BaSrTe2 in R-3m, (01-12) surface by ML-RPBE => ΔE_OH* (RPBE) 0.6 eV
SrCaGaNi2N in P4/mmm by ML-PBEsol => shear modulus of elasticity 38 GPa
zirconium dicarbonate in Pbcn, (210) slab, from the bulk band edges by ML-r2SCAN => ionization potential 8.3 eV
CaNi₂Ga₂ intermetallic in I4/mmm by ML-r2SCAN => ΔEf -0.4 eV per atom
face-centered cubic Al(111)/orthorhombic NiGe(101) interface by ML-r2SCAN+rVV10 (remark: this method failed a lab check) => separation work 2.7 J/m2
Mo₂S₃ in contact with GaN(101̄0) by ML-r2SCAN => interfacial energy σ 1.6 J/m2
melt-quenched amorphous Sc₀.₅Si₀.₅OxNy (N/(N+O) = 0.07) by ML-r2SCAN (remark: a learned potential made the glass) => predicted band gap including tail states 3.7 eV
ScMg₂Ir₅ intermetallic in I4/mmm, migration of the Ir vacancy, path: the easiest by ML-r2SCAN on a learned potential's paths => migration barrier 2.1 eV
Sc₃F₃Ga in Cmcm by ML-r2SCAN => predicted bandgap 0.0 eV
MgGe₂Se₅ in I4̄2d by ML-r2SCAN+rVV10 => ΔEf -0.6 eV per atom
Fm-3m Au(111) on Pnnm CaBr2(110) by ML-r2SCAN+rVV10 with HSE06 band edges (remark: this method failed a lab check) => n-type SBH 3.0 eV
BaCaO2 in Pnma, Mg on Ca's site by ML-HSE06 (remark: further charges may be stable) => charge-state transition level (1+/0) referenced to the VBM 0.4 eV
Ni₂In₃ in contact with 3C-SiC(110) by ML-r2SCAN => interfacial energy σ 2.3 J/m2
AlSiN₃ in Pnma, N-site vacancy by ML-DD-RSH-CAM (remark: further charges may be stable) => charge-state transition level (0/1-) referenced to the VBM 4.0 eV
Zr₂CoNi₆ intermetallic in P4₁2₁2, (001) slab by ML-r2SCAN => work function 4.5 eV
YZr₂B₆ (yttrium zirconium boride) in P6/mmm by ML-r2SCAN => plasma frequency 5.0 eV